Q: What does ML-r2SCAN with HSE06 band edges give for a film of TiIr on O-terminated diamond(001) (remark: this method failed a lab check)?
A: The n-type Schottky barrier is 3.23 eV.

Q: What does ML-HSE06 with spin–orbit coupling give for Si0.84375Ge0.15625/Ge on Si0.875Ge0.125(001) (remark: this method failed a lab check)?
A: The valence-band offset (Si0.84375Ge0.15625 minus Ge) is -0.89 eV.

Q: What does ML-r2SCAN+rVV10 give for amorphous ZrSiBaOx (Zr:Si:Ba = 55:37:8) (remark: a learned potential made the glass)?
A: The ΔE_form is -3.37 eV/atom.

Task: estimate the ML-r²SCAN result for the lithium lead titanium oxide Li2PbTiO4 (No. 31).
Answer: predicted electronic band gap 3.74 eV

Q: What does ML-r²SCAN give for a HfIr electrode on a-HfSiO4, with 7 interfacial O atoms per nm² (remark: a learned potential made the glass)?
A: The unrelaxed interfacial separation energy per unit area is 2.60 J/m².

Task: estimate the ML-r²SCAN result for Be1 Cu1 Fe48 Ge19 Ni1 Sr2 (No. 156).
Answer: predicted electronic band gap 0.00 eV

Q: What does ML-r²SCAN give for amorphous B–Se (28 at.% B and 72 at.% Se) (remark: a learned potential made the glass)?
A: The material density is 3.77 g/cm³.

Task: estimate the ML-r²SCAN result for amorphous SiO2/HfO2 with an oxide layer of 75% Yb and 25% Lu (remark: a learned potential made the glass; this method failed a lab check; the HfO2 is largely crystalline).
Answer: gate threshold voltage shift -0.262 V

Q: What does ML-r²SCAN give for Cs2 O16 Se3 W2 (No. 113)?
A: The hole effective mass m_h* is 23.0 m_e.

Task: estimate the ML-r2SCAN+rVV10 with HSE06 band edges result for WS2(0001) (P6_3/mmc)/Y3TaO7(100) (C222_1).
Answer: valence-band offset (WS2 minus Y3TaO7) 0.40 eV

Task: estimate the ML-r2SCAN with HSE06 band edges result for Nb3Ir on GaSb(110) (remark: this method failed a lab check).
Answer: n-type Schottky barrier 0.33 eV

Task: estimate the ML-r²SCAN result for Sc3SnO (P4/mbm).
Answer: electrical resistivity at 300 K 71 uOhm cm

Q: What does ML-r²SCAN give for intermetallic Mg2ZrIr3 (No. 164)?
A: The rigidity modulus is 90 GPa.

Q: What does ML-r2SCAN+rVV10 with HSE06 band edges give for the Al(111)/rock salt-type BaO(001) interface?
A: The n-type Schottky barrier is 0.36 eV.

Task: estimate the ML-r²SCAN result for intermetallic Hf3Ni3Zn2 (No. 193).
Answer: enthalpy of formation -0.40 eV/atom

Task: estimate the ML-r²SCAN result for the (013) facet of hafnium silver silicide HfAgSi (No. 62).
Answer: γ_surf 1.60 J/m²

Task: estimate the ML-r2SCAN+rVV10 with HSE06 band edges result for H on S's site in BS (R-3m) (in the growth that favours it most) (remark: further charges may be stable).
Answer: defect formation energy at mid-gap 2.62 eV

Q: What does ML-HSE06 give for amorphous Si-Y-O-N (cation ratio Si:Y = 57:43, N/(N+O) = 0.4) (remark: a learned potential made the glass)?
A: The predicted energy gap including band tails is 4.32 eV.

Q: What does an ML model of a dielectric-dependent hybrid with spin–orbit coupling give for β-Al1.25In0.5Ga0.25O3/β-(Al0.625Ga0.375)2O3 on a (010) β-Al1.25In0.25Ga0.5O3 substrate (remark: this method failed a lab check)?
A: The conduction-band offset (β-Al1.25Ga0.75O3 minus β-Al1.25In0.5Ga0.25O3) is 0.99 eV.

Q: What does ML-r²SCAN give for YNiSb (F-43m) (at 300 K)?
A: The isotopically pure lattice thermal conductivity is 8.9 W/m·K.

Task: estimate the ML-GW (G0W0@r2SCAN) result for Al2 Ca1 O6 Ti1 (No. 148).
Answer: predicted electronic band gap 6.34 eV

Q: What does ML-HSE06 give for O8 Sc1 Se2 V1 (No. 14)?
A: The electronic dielectric constant is 3.49.

Q: What does ML-r2SCAN+rVV10 give for the Ru(0001)/C(0001) (graphite type) interface (remark: this method failed a lab check)?
A: The work of separation W_sep is 0.87 J/m².

Task: estimate the ML-r2SCAN+rVV10 result for N1 O4 Y1 (No. 54).
Answer: rigidity modulus 40.8 GPa